* BaSrCaAsP [#215], T = 300 K: ML-r2SCAN lattice thermal conductivity at a crystallite size of 100 nm 1.17 W/(m·K)
* Ba3Ra3Si2S10 [#14], T = 300 K: ML-r2SCAN+rVV10 lattice thermal conductivity at a crystallite size of 100 nm 0.56 W/(m·K)
* NaVSi2O6 [#18], T = 300 K: ML-r2SCAN+U lattice thermal conductivity at a crystallite size of 100 nm 4.13 W/(m·K)
* TaON [#14], T = 300 K: ML-r2SCAN lattice thermal conductivity at a crystallite size of 100 nm 12.4 W/(m·K)
* Rb2BiMoO4(VO4) [#73], T = 300 K: ML-r2SCAN lattice thermal conductivity at a crystallite size of 100 nm 0.72 W/(m·K)
* Sr2HfTiN4 [#62], T = 300 K: ML-r2SCAN lattice thermal conductivity at a crystallite size of 100 nm 3.45 W/(m·K)
* Be8Se7S [I-42d], at 300 K: ML-r2SCAN lattice thermal conductivity at a crystallite size of 100 nm 18.3 W/(m·K)
* BaCdMn2O6 [#194], T = 300 K: ML-r2SCAN+U lattice thermal conductivity at a crystallite size of 100 nm 5.6 W/(m·K)
* Mn2P2S7 [#5], T = 300 K: ML-r2SCAN lattice thermal conductivity at a crystallite size of 100 nm 1.68 W/(m·K)
* Cs4Ca3F10 [#2], T = 300 K: ML-r2SCAN+U lattice thermal conductivity at a crystallite size of 100 nm 0.74 W/(m·K)
* Sc6TeO12 [#148], T = 300 K: ML-r2SCAN lattice thermal conductivity at a crystallite size of 100 nm 4.7 W/(m·K)
* MgAsPbS5F5 [#140], T = 300 K: ML-r2SCAN lattice thermal conductivity at a crystallite size of 100 nm 0.88 W/(m·K)
* FeSi3F15 [#167], T = 300 K: ML-r2SCAN+U lattice thermal conductivity at a crystallite size of 100 nm 1.84 W/(m·K)
* MgB2C2 [#64], T = 300 K: ML-r2SCAN lattice thermal conductivity at a crystallite size of 100 nm 20.1 W/(m·K)
* MgCdSe2 [#26], T = 300 K: ML-r2SCAN+rVV10 lattice thermal conductivity at a crystallite size of 100 nm 2.85 W/(m·K)
* BiCl3 [#148], T = 300 K: ML-r2SCAN+rVV10 lattice thermal conductivity at a crystallite size of 100 nm 0.60 W/(m·K)
* CaPt(AlO3)2 [#148], T = 300 K: ML-r2SCAN lattice thermal conductivity at a crystallite size of 100 nm 8.8 W/(m·K)
* Zr2HfS6 [#12], T = 300 K: ML-r2SCAN+rVV10 lattice thermal conductivity at a crystallite size of 100 nm 4.12 W/(m·K)
* BaLaGa3As6 [#2], T = 300 K: ML-r2SCAN lattice thermal conductivity at a crystallite size of 100 nm 1.43 W/(m·K)
* defect chalcopyrite MgGa2Se4, T = 300 K: ML-r2SCAN+rVV10 lattice thermal conductivity at a crystallite size of 100 nm 3.68 W/(m·K)
* Mg2GeO4 [#36], T = 300 K: ML-r2SCAN lattice thermal conductivity at a crystallite size of 100 nm 5.5 W/(m·K)
* Ca2GaN2H [#62], T = 300 K: ML-r2SCAN lattice thermal conductivity at a crystallite size of 100 nm 4.3 W/(m·K)
* Sr2MnSO6 [#225], T = 300 K: ML-r2SCAN+U lattice thermal conductivity at a crystallite size of 100 nm 4.7 W/(m·K)
* RbCrP2O7 [#14], T = 300 K: ML-r2SCAN+U lattice thermal conductivity at a crystallite size of 100 nm 1.90 W/(m·K)